Estimated by a model fitted to DFT

Crystal  Space group  System  Functional  Result
β-Ga2O3  C2/m  Nb on Ga's site next to interstitial Cu  ML-estimated DFT-HSE06  binding energy E_b (> 0 is attractive) for Nb(Ga)⁰ + Cuᵢ⁺¹ ⇌ (Nb(Ga)–Cuᵢ)⁺¹ 0.41 eV
ordered Hf₀.₅Zr₀.₅O₂  Pc  scandium–manganese defect pair (Sc(Hf)–Mnᵢ), ordered arrangement of the alloy atoms  ML-estimated DFT-HSE06  binding energy E_b (> 0 is attractive) for Sc(Hf)⁻¹ + Mnᵢ⁺⁴ ⇌ (Sc(Hf)–Mnᵢ)⁺³ 1.24 eV
HfO2  Pca21  Nb on Hf's site next to Y on Hf's site  ML-predicted DFT-HSE06  binding energy E_b (> 0 is attractive) for Fermi level at the conduction band minimum -0.45 eV
wurtzite ZnO  P6₃mc  carbon–vacancy defect pair (C(O)–v(Zn))  ML-estimated DFT-HSE06  binding energy E_b (> 0 is attractive) for neutral pair from neutral constituents 3.59 eV
zincblende GaAs  F4̄3m  carbon–silicon defect pair (C(Ga)–Si(Ga))  ML-DFT-HSE06  binding energy E_b (> 0 is attractive) for Fermi level in the middle of the gap -0.2 eV
monoclinic ZrO₂  -  gallium–selenium defect pair (Ga(Zr)–Se(O))  estimated DFT-HSE06  binding energy E_b (> 0 is attractive) for neutral pair from neutral constituents 2.16 eV
4H-SiC  -  scandium–nickel defect pair (Sc(Si)–Niᵢ)  ML-predicted DFT-HSE06  binding energy E_b (> 0 is attractive) for Sc(Si)⁻¹ + Niᵢ⁺¹ ⇌ (Sc(Si)–Niᵢ)⁰ 1.09 eV
rutile TiO₂  -  carbon–niobium defect pair (C(Ti)–Nb(Ti))  ML-estimated DFT-HSE06  binding energy E_b (> 0 is attractive) for C(Ti)⁻² + Nb(Ti)⁰ ⇌ (C(Ti)–Nb(Ti))⁻² 0.24 eV
α-quartz SiO₂  P3₂21  carbon–tellurium defect pair (C(O)–Te(O))  ML-predicted DFT-HSE06  binding energy E_b (> 0 is attractive) for C(O)⁻¹ + Te(O)⁰ ⇌ (C(O)–Te(O))⁻¹ 1.43 eV
w-AlN  -  zirconium–nickel defect pair (Zr(Al)–Niᵢ)  surrogate DFT-HSE06  binding energy E_b (> 0 is attractive) for neutral pair from neutral constituents 0.69 eV
corundum (Al₂O₃)  -  arsenic–gallium defect pair (As(Al)–Ga(Al))  ML-DFT-HSE06  binding energy E_b (> 0 is attractive) for neutral pair from neutral constituents -0.01 eV
diamond cubic Si  Fd3̄m  boron–tantalum defect pair (B(Si)–Ta(Si))  surrogate DFT-HSE06  binding energy E_b (> 0 is attractive) for B(Si)⁻¹ + Ta(Si)⁺¹ ⇌ (B(Si)–Ta(Si))⁰ 0.62 eV
c-BAs  -  tungsten–vacancy defect pair (W(B)–v(As))  ML-estimated DFT-HSE06  binding energy E_b (> 0 is attractive) for W(B)⁺¹ + v(As)⁰ ⇌ (W(B)–v(As))⁺¹ 3.02 eV
ceria (CeO₂)  Fm3̄m  chlorine–fluorine defect pair (Cl(O)–F(O))  ML-predicted DFT-HSE06  binding energy E_b (> 0 is attractive) for Cl(O)⁺¹ + F(O)⁺¹ ⇌ (Cl(O)–F(O))⁺² 0.13 eV
CuAu-I ordered In₀.₅Ga₀.₅As  P4̄m2  fluorine–silicon defect pair (F(As)–Si(Ga)), ordered arrangement of the alloy atoms  estimated DFT-HSE06  binding energy E_b (> 0 is attractive) for F(As)⁰ + Si(Ga)⁺¹ ⇌ (F(As)–Si(Ga))⁺¹ 0.54 eV